Estimates for ideal, clean interfaces

Formula & Functional & Remark & W_sep [J/m2] \\
\hline
orthorhombic Ru4Si3(001)/tetragonal TaNi2(110) & ML-predicted r²SCAN+rVV10 & - & 4.77 \\
hexagonal Pd2Si(0001)/rhombohedral Y2C(0001) & ML-predicted r²SCAN+rVV10 & - & 3.68 \\
Nb(110) on a Ti-terminated Mn5Si3-structured Ti5Si3(10−11) substrate & ML-predicted r²SCAN+rVV10 & this method has passed no lab check, and failed one on pairs that react & 4 \\
Pt3Sn(111) on MoN(10−11) (δ-MoN structure) & ML-predicted r²SCAN+rVV10 & this method has passed no lab check, and failed one on pairs that react & 2.74 \\
P6222 NbGe2(0001) on P63/mmc Ti(0001) & ML-predicted r²SCAN+rVV10 & - & 4.74 \\
P4/nmm LaOF(101) on Pbam Pb3O4(110) & ML-predicted r²SCAN+rVV10 & - & 0.46 \\
tetragonal Mo2N(001)/cubic SrZrO3(100) & ML-predicted r²SCAN+rVV10 & this method failed a lab check: work of separation & 2.59 \\
Fm-3m NaI(110) on F-43m ZnTe(110) & ML-predicted r²SCAN+rVV10 & - & 0.5 \\
cubic Pt(100)/tetragonal YB4(001) & ML-predicted r²SCAN+rVV10 & - & 4.73 \\
cubic SrTe(100)/tetragonal K2PdCl4(001) & ML-predicted r²SCAN+rVV10 & - & 0.24 \\
Rh(001) on BN(0001) (layered boron nitride structure) & ML-predicted r²SCAN+rVV10 & this method failed its lab check & 0.69 \\
rhombohedral Y2C(0001)/cubic ScNiBi(110) & ML-predicted r²SCAN+rVV10 & this method failed a lab check: work of separation & 2.25 \\